Estimated by a model fitted to DFT

fluorite CeO2, Na on Ce's site next to Se on O's site; estimated HSE06; binding energy of the complex formed via Na_Ce(+1) + Se_O(+4) → Na_Ce–Se_O(+5) 3.6 eV
hexagonal BN, Ge on B's site next to interstitial Li; ML-predicted HSE06 (remark: shallow levels aren't counted); +1/0 thermodynamic level (from VBM) 2.02 eV